Estimates, from a fitted model

For each compound: ML-estimated band gap [eV]; ML-estimated relative permittivity; ML-estimated volume per atom [Å³]
CuCd2GaS4: 2.06 9 21.7
Cs1.4Rb0.6AgBiCl6: 2.70 12 31.4
HoTeBr: 2.07 11 33.8
MgN4: 5.07 5.6 12.23
C7H8FeO9: 3.14 4.0 10.52
KTb2AgSe4 (Cmcm): 1.79 13 26.4
Sb1.6P0.4Ru: 0.40 33 19.60
SbS2Br6N (Immm): 2.04 10 30.1
CsSI3: 1.84 7.7 41.6
SmTlS2: 2.03 24 26.7
SrK6Te4: 2.71 7.2 41.3
ScP(BiS3)2: 1.35 32 23.5
TbNa2P2S7: 2.87 10 23.2
Ge0.5Sn0.5O2 (P42/mnm, no. 136): 3.97 14 10.53
I0.15Cl0.85: 2.65 5.2 29.6
Mg0.919Ga0.049S0.8Te0.2: 3.51 7.8 23.7
Cs2BeSn3Se8: 2.03 10 32.1
K3LaCl6: 6.43 6.3 32.2
Ge3Bi2.55Pb0.45O10.5: 3.49 15 15.09
W3(SeO3)3H2O: 2.58 12 14.59
Fe0.44Tb1.56O3: 2.73 16 13.47
Cu2AgSb0.94P0.06Se4: 0.53 15 23.7
Bi0.46Sb0.54SeI: 1.44 49 31.6
Ca2F10H3Lu3: 6.79 9 12.58